# Predictions of a model fitted to DFT for materials that may not exist (not first-principles results)

Rb3CuBr5 in I422 / ML-r²SCAN+U+rVV10 / hole mass: 4.1 m_e
Mo2SeS3 in P-6m2, S and Se on each other's sites, charge: 0 / ML-r²SCAN+rVV10 / energy to exchange two nearby atoms: -0.17 eV
scheelite-type samarium arsenate / ML-DFT (r2SCAN) / formation energy: -2.60 eV/atom
rhombohedral Ba6YCr(BO3)6 in R-3 / ML-hybrid DFT (HSE06) / electronic permittivity: 3.17